Machine-learning estimates, not calculations

| formula | symmetry | case | method | remark | result |
|---|---|---|---|---|---|
| alpha-Al$_{2}$O$_{3}$ | - | Fe–P complex (FeAl–PO) | ML-HSE06 | - | E$_{bind}$ (E$_{F}$ at the CBM, positive means attraction) -0.23 eV |
| alpha-quartz SiO$_{2}$ | - | Cu–F complex (Cu$_{\mathrm{i}}$–F$_{\mathrm{i}}$) | surrogate HSE06 | - | E$_{bind}$ (Cu$_{\mathrm{i}}$′ + F$_{\mathrm{i}}$′ -> (Cu$_{\mathrm{i}}$-F$_{\mathrm{i}}$)′′, positive means attraction) -0.33 eV |
| C-type Sc$_{2}$O$_{3}$ | - | C–Re complex (CO–ReSc) | surrogate HSE06 | - | E$_{bind}$ (C$_{\mathrm{O}}^{•}$ + Re$_{\mathrm{Sc}}^{••}$ -> (C$_{\mathrm{O}}$-Re$_{\mathrm{Sc}}$)$^{•••}$, positive means attraction) 1.07 eV |
| hexagonal GaN | - | Fe–Mn complex (FeGa–MnGa) | surrogate HSE06 | - | E$_{bind}$ (E$_{F}$ at the CBM, positive means attraction) -0.22 eV |
| 2H-WS2 | P63/mmc | Sc on W's site next to Zr on W's site | estimated HSE06 | - | E$_{bind}$ (neutral pair from neutral constituents, positive means attraction) 0.21 eV |
| monoclinic HfO$_{2}$ | P2$_{1}$/c, No. 14 | Cu–Ta complex (CuHf–TaHf) | estimated HSE06 | - | E$_{bind}$ (neutral pair from neutral constituents, positive means attraction) 4.06 eV |
| beta-Si$_{3}$N$_{4}$ | P6$_{3}$/m, No. 176 | Ba–S complex (BaSi–SN) | surrogate HSE06 | shallow levels aren't counted | acceptor ionization energy (0/1−) 1.97 eV |
| tetragonal ZrO$_{2}$ | - | Mo diffusing interstitially, charge state +3 | ML-predicted HSE06 | - | migration barrier 2.32 eV |
| β-Ga$_{2}$O$_{3}$ | - | Ta diffusing interstitially, charge state +2 | ML-r2SCAN | - | migration barrier 1.36 eV |
| 4H-SiC | P63mc | Be on Si's site next to interstitial Li | ML-estimated HSE06 | - | E$_{bind}$ (E$_{F}$ at the VBM, positive means attraction) 1.11 eV |
| Cu2O | Pn-3m | Pd migration by the interstitial mechanism, cuprite, charge 0 | ML-estimated HSE06 | - | migration barrier 0.71 eV |
| zinc-blende ZnSe | - | Mo diffusing interstitially, charge state +1 | estimated r2SCAN | - | migration barrier 1.03 eV |